* W$_{3}$IrN$_{4}$(40$\bar{4}$1) surface [P$\bar{6}$m2, no. 187]: ML-r²SCAN surface energy σ 2.56 J m-2
* Lu$_{0.62}$Si$_{0.26}$B$_{0.12}$O$_{1.63}$ glass: ML-r²SCAN (remark: a learned potential made the glass) static k value 10.9